# Machine-learning estimates for known or invented materials

Q: What does ML-r2SCAN on a learned potential's paths give for Te vacancy migration in SmTe (Fm-3m, cubic) (path: the easiest)?
A: The migration barrier is 1.55 eV.

Q: What does ML-r2SCAN+rVV10 with HSE06 band edges give for Al on Sn's site in SnPO3F (P21/c) (in the growth that favours it most) (remark: further charges may be stable)?
A: The defect formation energy E^f for a mid-gap Fermi level is 2.58 eV.

Task: estimate the ML-DFT (r2SCAN) result for ScHfGe (I4/mmm, tetragonal).
Answer: shear modulus G 55 GPa

Task: estimate the ML-r2SCAN with HSE06's shift result for a-Ba–Te (36 at.% Ba and 64 at.% Te) (remark: a learned potential made the glass; this method failed a lab check).
Answer: predicted E_g (Tauc) 1.73 eV